Estimated by a model fitted to DFT

surrogate r2SCAN+rVV10 run on rhombohedral MoS₂ (0001)/hexagonal AlN (112̄0) finished: work of separation per unit area = 0.42 J m⁻²
surrogate r2SCAN+rVV10 run on P4/nmm ZrSiSe(001) on P63/mmc Tl(10-11) finished: work of separation per unit area = 0.56 J m⁻²
surrogate r2SCAN+rVV10 run on cubic Pd (111)/orthorhombic SrSn (010) finished: work of separation per unit area = 2.31 J m⁻²
surrogate r2SCAN+rVV10 run on tetragonal ZnIn₂Se₄ (001)/orthorhombic BaSiO₃ (001) finished: work of separation per unit area = 0.75 J m⁻²
surrogate r2SCAN+rVV10 run on Hf(0001) on MoSi2(101) (molybdenum disilicide structure) (remark: this method has passed no lab check, and failed one on pairs that react) finished: interface separation energy = 4.19 J m⁻²
surrogate r2SCAN+rVV10 run on hexagonal SrPd₅ (101̄0)/orthorhombic TaB (010) finished: work of separation per unit area = 4.95 J m⁻²
surrogate r2SCAN+rVV10 run on cubic Ni₃Si (100)/trigonal SiTe₂ (101̄0) finished: work of separation per unit area = 2.74 J m⁻²
surrogate r2SCAN+rVV10 run on orthorhombic CrB₄ (100)/orthorhombic PtGe (001) finished: work of separation per unit area = 3.46 J m⁻²
surrogate r2SCAN+rVV10 run on tetragonal FePd (001)/orthorhombic Sr₂Ta₂O₇ (010) (remark: this method failed a lab check: work of separation) finished: work of separation per unit area = 1.4 J m⁻²
surrogate r2SCAN+rVV10 run on cubic LaNi₂ (100)/cubic CoGa (110) finished: work of separation per unit area = 2.94 J m⁻²
surrogate r2SCAN+rVV10 run on Cmcm Pd3Te2(110) on P4/mmm PdHg(101) finished: work of separation per unit area = 1.68 J m⁻²
surrogate r2SCAN+rVV10 run on cubic SiC₂N₄ (111)/rhombohedral B₆O (0001) finished: work of separation per unit area = 1.75 J m⁻²
surrogate r2SCAN+rVV10 run on orthorhombic Pd₂B (010)/cubic Ni₃Si (100) finished: work of separation per unit area = 3.87 J m⁻²
surrogate r2SCAN+rVV10 run on tetragonal MoO₂ (101)/orthorhombic CrB₄ (100) finished: work of separation per unit area = 3.48 J m⁻²
surrogate r2SCAN+rVV10 run on cubic HfB₁₂ (111)/hexagonal ThIr₅ (0001) finished: work of separation per unit area = 6.42 J m⁻²
surrogate r2SCAN+rVV10 run on cubic ScS (100)/hexagonal Cd (0001) finished: work of separation per unit area = 0.72 J m⁻²
surrogate r2SCAN+rVV10 run on P41212 SiO2(001) on F-43m NdPdBi(110) finished: work of separation per unit area = 1.78 J m⁻²
surrogate r2SCAN+rVV10 run on cubic RbBr (100)/cubic NaH (100) finished: work of separation per unit area = 0.2 J m⁻²
surrogate r2SCAN+rVV10 run on cubic RhSi (111)/rhombohedral RbLuO₂ (101̄4) (remark: this method failed a lab check: work of separation) finished: work of separation per unit area = 1.07 J m⁻²
surrogate r2SCAN+rVV10 run on cubic LaRh₂ (110)/tetragonal NbIr (110) finished: work of separation per unit area = 4.18 J m⁻²
surrogate r2SCAN+rVV10 run on hexagonal ScB₂ (112̄0)/SiO₂ (110) (I4̄2d) (remark: this method failed a lab check: work of separation) finished: work of separation per unit area = 2.49 J m⁻²
surrogate r2SCAN+rVV10 run on hexagonal YB₂ (101̄1)/cubic HoHg (111) finished: work of separation per unit area = 2.32 J m⁻²
surrogate r2SCAN+rVV10 run on cubic LaSe (100)/orthorhombic SrCaSn (001) (remark: this method failed a lab check: work of separation) finished: work of separation per unit area = 0.82 J m⁻²
surrogate r2SCAN+rVV10 run on cubic TbMg (110)/tetragonal InGaSb₂ (100) [zincblende (110)] (remark: this method failed a lab check: work of separation) finished: work of separation per unit area = 1.74 J m⁻²
surrogate r2SCAN+rVV10 run on Fm-3m Cu(110) on Pm-3n Nb3Te(111) finished: work of separation per unit area = 3.85 J m⁻²
surrogate r2SCAN+rVV10 run on orthorhombic LaLuO₃ (001)/cubic PbSe (110) finished: work of separation per unit area = 1.06 J m⁻²
surrogate r2SCAN+rVV10 run on cubic PrH₂ (111)/orthorhombic SrY₂O₄ (100) (remark: this method failed a lab check: work of separation) finished: work of separation per unit area = 0.76 J m⁻²
surrogate r2SCAN+rVV10 run on cubic ThRh₃ (100)/tetragonal Mo₂N (001) finished: work of separation per unit area = 4.57 J m⁻²
surrogate r2SCAN+rVV10 run on cubic Li₂Se (110)/tetragonal Cu₂CdGeTe₄ (001) finished: work of separation per unit area = 0.52 J m⁻²
surrogate r2SCAN+rVV10 run on cubic Ag (111)/cubic GeTe (110) (remark: this method failed a lab check: work of separation) finished: work of separation per unit area = 0.98 J m⁻²
surrogate r2SCAN+rVV10 run on P63/mcm Zr5Al3C(0001) on P63/mcm Sc5Si3(0001) finished: work of separation per unit area = 4.36 J m⁻²
surrogate r2SCAN+rVV10 run on monoclinic Ir₄Si₅ (001)/orthorhombic PtGe (011) finished: work of separation per unit area = 2.92 J m⁻²